At the ML-r2SCAN+rVV10 level, bilayer TaNbTe4 (remark: this method failed a lab check) shows a work of adhesion of 0.377 J/m².
At the ML-r2SCAN+rVV10 level, 2L-NiS (remark: this method failed a lab check) shows a work of adhesion of 0.454 J/m².
At the ML-r2SCAN+rVV10 level, bilayer Hf3Se2 (remark: this method failed a lab check) shows a work of adhesion of 0.502 J/m².
According to ML-r2SCAN+rVV10, 2L-Ru2Te3 (remark: this method failed a lab check) has a work of adhesion of 0.567 J/m².
According to ML-r2SCAN+rVV10, 2L-RhAsS3 (remark: this method failed a lab check) has a work of adhesion of 0.342 J/m².
According to ML-r2SCAN+rVV10, 2L-SnPO3F (remark: this method failed a lab check) has a work of adhesion of 0.312 J/m².
At the ML-r2SCAN+rVV10 level, 2L-MgSbSe3 (remark: this method failed a lab check) shows a work of adhesion of 0.292 J/m².
At the ML-r2SCAN+rVV10 level, 2L-MnPS3 (remark: this method failed a lab check) shows a work of adhesion of 0.247 J/m².